Learned estimates of DFT results for known or invented materials (not calculations)

[ML-DFT (r2SCAN)] Rb₂Nb₂P₂S₁₁ in P2₁/m: estimated minimum direct band gap = 1.75 eV